# Learned estimates of DFT results for known or invented materials (not simulated directly)

compound & space group & method & remark & result \\
\hline
Co3RuSi4 & Pm & ML-r2SCAN & - & elastic constant (C44) 137.5 GPa \\
MgMoZr2 & P4/mmm & ML-r2SCAN & probably metallic, and in good metals electrons carry most of the heat & minimum lattice thermal conductivity 0.673 W/(m K) \\